# Approximate values from a learned model for possibly hypothetical materials (not simulated directly)

crystal; space group; system; functional; remark; result
trigonal Au₄LaZr; P3̄m1; (0001) slab; ML-DFT (r2SCAN); -; work function 3.61 eV
orthorhombic LiPSSi; Pca2₁; -; ML-DD-r²SCANH with spin-orbit coupling; -; estimated band gap 3.69 eV
Tl2(SH)Cl; P21/m; -; ML-r²SCAN+rVV10; -; hole mass 0.59 m_e
orthorhombic BaLi₂Te₂; Pnma; (201) slab, from the bulk band edges; ML-DFT (r2SCAN); -; ionization energy 4.53 eV
orthorhombic BaS₃Sr₂; Pnma; barium hopping between interstitial positions, ion charge: 2, path: the easiest; ML-r²SCAN on a learned potential's paths; -; migration barrier 0.80 eV
orthorhombic Cu₆Mg₃₃Rh₅Y₇; Cmcm; -; ML-DFT (r2SCAN); -; shear modulus 27.8 GPa
orthorhombic Fe₂₂MgO₄₀PtSi₂; P222₁; -; ML-r²SCAN+U; -; hole mass 5.1 m_e
Ca5PdIn4; P4/mmm; -; ML-DFT (r2SCAN); -; bulk modulus 40.0 GPa
trigonal FRhSe; P3m1; -; ML-hybrid DFT (HSE06); -; estimated band gap 2.09 eV
tetragonal MgRuSi; P4/nmm; (001) slab; ML-DFT (r2SCAN); -; work function 3.15 eV
Cu3Au(111) on WO3(001) (monoclinic tungsten trioxide structure); -; -; ML-r²SCAN+rVV10; this method failed a lab check; work of separation 0.73 J/m²
triclinic I₂Ta; P1̄; -; ML-r²SCAN+rVV10; -; estimated band gap 0.68 eV
Lu2Th3N6; C2/m; -; ML-DFT (r2SCAN); -; formation energy -1.79 eV/atom
interface between Ni₂In and ZnS(110); -; -; ML-r²SCAN with HSE06 band edges; this method failed a lab check; electron barrier 1.55 eV
tetragonal Au₃P₄W₈; I4/mmm; -; ML-r²SCAN, quasi-harmonic to first order; -; mean linear thermal expansion at 300 K by r2SCAN 7.4 10⁻⁶/K
BaSrGa4O8; P-31m; -; ML-DFT (r2SCAN); -; hole mass 5.0 m_e
trigonal CNbSnZr; P3̄m1; Sn_C–C_Sn double antisite, charge: 0; ML-DFT (r2SCAN); -; energy to exchange two nearby atoms 4.54 eV
β-AlₓIn₁₋ₓGaO₃ (x = 0.75)/β-AlGaO₃ heterojunction (substrate: β-Al₀.₂₅Ga₁.₇₅O₃(010)); -; -; an ML model of a dielectric-dependent hybrid with spin–orbit coupling; this method failed a lab check; hole barrier from the first layer into the second 0.03 eV
TlAgSrAs2S5; P-1; neutral S vacancy, S-rich; ML-DFT (r2SCAN); -; formation energy 1.31 eV
orthorhombic Ba₂CeS₅Zn; Cmc2₁; -; ML-r²SCAN+rVV10; -; mean electron effective mass 33 m_e
P6₃/mmc Mg(0001)/F4̄3m GaN(100) interface, lattice match 2; -; -; ML-r²SCAN+rVV10 with HSE06 band edges; this method failed a lab check; electron barrier 0.81 eV
monolayer BiOBr supported on PtTe₂; -; -; ML-r²SCAN+rVV10; -; unrelaxed work of separation 0.22 J/m²
AgTaO₃/BaₓPb₁₋ₓHfO₃ (x = 0.5) heterojunction (substrate: SrGe₀.₇₅Ti₀.₂₅O₃(001)); -; -; an ML model of a dielectric-dependent hybrid with spin–orbit coupling; this method failed a lab check; electron barrier from the first layer into the second 0.64 eV
interface between MoIr₃ and BeTe(001); -; -; ML-DFT (r2SCAN); -; interface energy 1.62 J/m²
trigonal Cu₃RbSe₂; P3̄m1; -; ML-DFT (r2SCAN); -; bulk modulus 16.9 GPa
PbHfO3/SrHf0.25Ti0.75O3 on LaInO3(001); -; -; an ML model of a dielectric-dependent hybrid with spin–orbit coupling; this method failed a lab check; hole barrier from the first layer into the second 0.58 eV
monolayer BiOBr supported on IrTe₂; -; -; ML-r²SCAN+rVV10 with HSE06 band edges; this method failed a lab check; electron barrier 0.17 eV
Rh2Ge on H-terminated diamond(110); -; -; ML-DFT (r2SCAN); -; interface energy 0.48 J/m²
cubic ordered LiIn₀.₅Ga₀.₅; F4̄3m; (110) slab; ML-DFT-PBEsol; -; work function 3.95 eV
tetragonal Au₂Mg₄Sr; P4₂/mnm; -; ML-DFT (r2SCAN); -; estimated band gap 0.00 eV
interface between LuB₂ and GaN(0001); -; -; ML-DFT (r2SCAN); -; interface energy -0.18 J/m²
β-Al₀.₅In₀.₂₅Ga₁.₂₅O₃/β-Al₁.₂₅In₀.₂₅Ga₀.₅O₃ heterojunction (substrate: β-AlGaO₃(010)); -; -; an ML model of a dielectric-dependent hybrid with spin–orbit coupling; this method failed a lab check; hole barrier from the first layer into the second 0.28 eV